Output of a DFT surrogate for known or invented materials (not first-principles results).

Task: estimate the ML model of a dielectric-dependent hybrid with spin–orbit coupling result for the BaTiO3/LaSc0.5Al0.5O3 heterojunction, (001) orientation, at the in-plane lattice constant of LSAT (remark: this method failed a lab check).
Answer: hole barrier from the first layer into the second 0.3 eV

Q: What does an ML model of a dielectric-dependent hybrid with spin–orbit coupling give for the β-Ga1.5Al0.5O3/β-AlLuO3 heterojunction, (−201) orientation, at the in-plane lattice constant of β-Al1.5In0.5O3 (remark: this method failed a lab check)?
A: The hole barrier from the first layer into the second is -0.2 eV.

Task: estimate the ML model of a dielectric-dependent hybrid with spin–orbit coupling result for LaInO3/Sr0.5Pb0.5Zr0.25Ti0.75O3 on BiScO3(001) (remark: this method failed a lab check).
Answer: hole barrier from the first layer into the second -0.6 eV

Task: estimate the ML model of a dielectric-dependent hybrid with spin–orbit coupling result for the Bi0.5La0.5GaO3/Pb0.5Sr0.5TiO3 heterojunction, (001) orientation, at the in-plane lattice constant of SrZr0.5Hf0.5O3 (remark: this method failed a lab check).
Answer: hole barrier from the first layer into the second -0.3 eV